ML-HSE06+SOC predicts that Sn/AlAs0.1875Sb0.8125 on Si(001) (remark: this method failed a lab check) has an electron barrier from the first layer into the second of -0.2 eV.

ML-r²SCAN gives Ni3Cu2Zn4 in C2/m a bulk modulus of 159 GPa.

ML-r2SCAN+rVV10 with HSE06 band edges gives monolayer GaTe on 1T-TaSe2 (remark: this method failed a lab check) an electron barrier of 1.3 eV.

ML-r²SCAN predicts that RbZnGaSb2O8 in P42/m has an electron effective mass of 0.3 m_e.